Estimates, from a fitted model

The room-temperature ML-estimated Debye temperature Θ_D of OW is 253 K.
The room-temperature ML-estimated Debye temperature Θ_D of La3(B3Ni4)2 is 443 K.
The room-temperature ML-estimated Debye temperature Θ_D of TbAl2Ga6Ni4 (space group I4/mmm, No. 139) is 363 K.
The room-temperature ML-estimated Debye temperature Θ_D of CeGa5Pt3 is 320 K.
The room-temperature ML-estimated Debye temperature Θ_D of W5SiIn2 (space group I4/mcm) is 289 K.
The room-temperature ML-estimated Debye temperature Θ_D of Na2Cd2MnP2O2 (space group I4/mmm, No. 139) is 315 K.
The room-temperature ML-estimated Debye temperature Θ_D of ZrNi2Se is 297 K.
The room-temperature ML-estimated Debye temperature Θ_D of V2Pd is 381 K.